amorphous B0.9Si0.1O1.13N0.28 on AlGaAs2 by ML-r2SCAN with hybrid band edges (remark: a learned potential made the glass; this method failed a lab check) => CBM of B₀.₉Si₀.₁O₁.₁₃N₀.₂₈ relative to AlGaAs₂ 3.13 eV
amorphous Si0.8Zr0.2O2 on 4H-SiC by ML-r2SCAN with hybrid band edges (remark: a learned potential made the glass; this method failed a lab check) => CBM of Si₀.₈Zr₀.₂O₂ relative to 4H-SiC 2.38 eV
amorphous B0.7Sc0.3O0.91N0.39 on 4H-SiC by ML-r2SCAN with hybrid band edges (remark: a learned potential made the glass; this method failed a lab check) => CBM of B₀.₇Sc₀.₃O₀.₉₁N₀.₃₉ relative to 4H-SiC 1.90 eV
amorphous Ga2Hf2O7 on monolayer WSe2 by ML-r2SCAN with hybrid band edges (remark: a learned potential made the glass; this method failed a lab check) => CBM of Ga₂Hf₂O₇ relative to WSe₂ 0.67 eV